| Formula | Space group | System | Theory | Remark | Result |
|---|---|---|---|---|---|
| P-62m Pt2Ge(10-10) on Ibam SiS2(010) | - | - | ML-r2SCAN+rVV10 | this method failed a lab check | work of separation 0.40 J/m² |
| amorphous Sb58Ga27Al15 oxide | - | - | ML-HSE | a learned potential made the glass | predicted gap with tail states 3.66 eV |
| I-42m Cu2ZnGeS4(001) on P63mc ZnO(10-10) | - | - | ML-r2SCAN+rVV10 with HSE06 band edges | - | valence offset (film less substrate) 1.27 eV |
| Y₃AlS₃F₆ | P3̄1m | one fluorine and one sulfur atom with their lattice sites swapped, charge: 0 | ML-r²SCAN | - | energy to exchange two nearby atoms 2.04 eV |
| SrNd6O4(PO4)4 | P-1 | - | ML-HSE | 4f levels left out | predicted band gap 6.52 eV |
| Ba₅Ca₁₂Zr₂ | P6̄m2 | - | ML-r²SCAN | - | plasma frequency 1.11 eV |
| HgNi3O4 | Pm-3m | - | ML-HSEsol | - | predicted band gap 0.96 eV |
| FeSi4Sb4 | P1 | C on Sb's site, in the growth that favours it most | ML-r2SCAN with HSE06 band edges | further charges may be stable | formation energy with Fermi level in mid gap 2.92 eV |